Estimates, from a fitted model

# ML-estimated volume per atom [Å³]; ML-estimated melting temperature T_m [K]; ML-estimated bulk modulus B [GPa]; ML-estimated Debye temperature [K]; ML-estimated coefficient of thermal conductivity [W/(m K)]
Ca2Nd3Sb3O14: 13.33 2000 151 480 2.29
KFe2P2H5O11: 10.43 910 62 474 3.18
Ag2Fe8O13 (P21/c): 11.14 1500 169 459 4.54
CoH6C4S6: 14.87 520 13.3 251 2.52
BaAg2GeTe3.6S0.4: 30.8 1000 29.8 148 0.409
CoH6C4N6O3 (P21/c): 10.15 510 22.1 357 2.24
AuSe3Br3O9: 18.67 450 17.2 169 1.33
H9C6BrCoClO: 11.38 450 11.6 245 1.81
Sm3SiS2N3: 17.19 2000 102 347 2.43
FeSnBr12O6F6: 22.4 420 16.1 154 1.18
Sr2Na2La10H2O19: 15.17 1900 97 366 1.27
Na2SbO3F (C2/c): 13.03 1300 67 394 3.29
Ba2Mn2P2O: 22.5 1500 56 279 2.17
Hg2GeS2Se2: 24.7 930 39.8 175 0.64
Hg5Sr3O8: 17.89 1300 55 183 2.79
Ta4C9Se9 (P-1): 20.0 1100 24.3 186 5.9